Crystal; Space group; System; Method; WF [eV]
Mg₅Ca₂P₃N₂ (112) surface; No. 139; -; ML-DFT (r2SCAN); 3.71
In₂La₁₃ (001) surface; No. 2; -; ML-DFT (r2SCAN); 2.91
Rh₃Cu₂Fe₂Zn₆ (101) surface; No. 12; -; ML-DFT (r2SCAN); 4.57
Ni₂ScGe₂ (213) surface; No. 139; -; ML-DFT (r2SCAN); 4.29
IrMg₄O₆ (112̄0) surface; No. 167; -; ML-DFT (r2SCAN); 3.79
Ru2CuGa3; C2; (100) surface; ML-DFT (r2SCAN); 4.62
CrCs₃Se₄ (131) surface; No. 39; -; ML-DFT (r2SCAN); 3.61
MgFe3P2; C2/m; (001) surface; ML-DFT (r2SCAN); 3.46
Rh₈MgY₃ (0001) surface; No. 160; -; ML-DFT (r2SCAN); 3.24
ScPd₅Te (100) surface; No. 65; -; ML-DFT (r2SCAN); 4.56
Fe₃Ba₈N₈ (101̄) surface; No. 12; -; ML-DFT (PBEsol); 2.08
Be₂Ca (210) surface; No. 227; -; ML-DFT (r2SCAN); 2.77
Zr₃Ge₂ (210) surface; No. 127; -; ML-DFT (r2SCAN); 3.88
Ni₂BaAs₂ (103) surface; No. 129; -; ML-DFT (r2SCAN); 3.45
Al₂Mn₅Si₃ (001) surface; No. 4; -; ML-DFT (r2SCAN); 4.25
Ir₂La₆Se₃S (131) surface; No. 12; -; ML-r2SCAN+rVV10; 2.89